# Properties predicted by machine learning for materials that may not exist (not calculations)

We ran ML-HSE06 + spin-orbit coupling on the junction between Ga0.875In0.125Sb and Al0.9375In0.0625Sb, pseudomorphic on GaSb(001) (remark: this method failed a lab check) and found that its barrier height for holes going from In0.125Ga0.875Sb to In0.0625Al0.9375Sb is 0.43 eV. When amorphous Si50Al50 oxynitride with 49% N is calculated with ML-r2SCAN+rVV10 (remark: a learned potential made the glass), the elastic modulus is 183 GPa. When amorphous SiO2/HfO2 with an oxide layer of 50% Ho and 50% Te is calculated with ML-r2SCAN meta-GGA (remark: a learned potential made the glass; this method failed a lab check; the HfO2 is largely crystalline), the Vt shift is -0.470 V. We ran ML-r2SCAN meta-GGA on Ti7Mn7As4Pd7Se31 [No. 136] and found that its bulk modulus K is 60 GPa. When the strontium(10-11)/cubic carbon(111) interface is calculated with ML-r2SCAN+rVV10 (remark: this method failed a lab check), the ideal work of separation (W_sep) is 3.64 J/m². When Pb4Hf3TiO12 [No. 6] is calculated with ML-HSEsol, the predicted Eg is 3.94 eV. We ran ML-r2SCAN meta-GGA on FeCoP metallic glass (atomic ratio Fe:Co:P = 57:29:14) (remark: a learned potential made the glass) and found that its dens. is 7.62 g/cm³. We ran ML-r2SCAN with hybrid band edges on the 1L-WSe2/amorphous Ti0.6Ca0.4O1.16N0.29 interface (remark: a learned potential made the glass; this method failed a lab check) and found that its conduction band discontinuity (Ti0.6Ca0.4O1.16N0.29 minus WSe2) is 1.40 eV. We ran ML-HSE06 + spin-orbit coupling on the junction between In0.9375Ga0.0625As0.625P0.375 and ZnS0.5Se0.3125Te0.1875, pseudomorphic on InP(001) (remark: this method failed a lab check) and found that its barrier height for electrons going from In0.9375Ga0.0625As0.625P0.375 to ZnS0.5Se0.3125Te0.1875 is 0.68 eV. When the junction between Al0.8125Ga0.1875As0.875P0.125 and Al0.625Ga0.375As0.3125Sb0.6875, pseudomorphic on AlP0.3125Sb0.6875(001) is calculated with ML-HSE06 + spin-orbit coupling (remark: this method failed a lab check), the barrier height for holes going from Al0.8125Ga0.1875As0.875P0.125 to Al0.625Ga0.375As0.3125Sb0.6875 is -0.55 eV. When Ru(0001) on YF3(001) (β-YF3 structure) is calculated with ML-r2SCAN+rVV10 with HSE06 band edges, the n-SBH is 4.31 eV. We ran ML-r2SCAN+U on Fe2RuO6 [No. 136] and found that its formation energy from the elements is -1.35 eV/atom.